Estimated by a model fitted to DFT

| Formula | Method | Remark | Ideal work of separation [J/m²] |
|---|---|---|---|
| NbTe2(20-1) on HfN(100) | ML-predicted r²SCAN+rVV10 | - | 1.5 |
| Na(110)/GaN(11−20) | ML-predicted r²SCAN+rVV10 | this method failed its lab check | 1 |
| AgAlTe2(110) on Sr2NBr(10-14) | ML-predicted r²SCAN+rVV10 | - | 0.7 |
| TiRu(110) on Y2O3(110) | ML-predicted r²SCAN+rVV10 | this method failed a lab check: work of separation | 1.8 |
| YMg(100) on tetragonal YSi2(001) | ML-predicted r²SCAN+rVV10 | - | 2.8 |
| ZnSe(110) on KTaO3(110) | ML-predicted r²SCAN+rVV10 | - | 0.9 |
| ScAlN2(010) [wurtzite (10-10)] on PbS(110) | ML-predicted r²SCAN+rVV10 | - | 1.3 |
| Ra(110) on Ir2Si(001) | ML-predicted r²SCAN+rVV10 | - | 2.6 |
| Lu(0001) on BeS(111)B | ML-predicted r²SCAN+rVV10 | this method failed a lab check: work of separation | 2 |
| Fm-3m Co2MnSi(111) on I4/mcm TlInSe2(211) | ML-predicted r²SCAN+rVV10 | this method failed a lab check: work of separation | 1.9 |
| NbB2(0001) on cubic TaN(100) | ML-predicted r²SCAN+rVV10 | - | 3.6 |
| Ca2Nb2O7(110) on LiCl(100) | ML-predicted r²SCAN+rVV10 | - | 0.5 |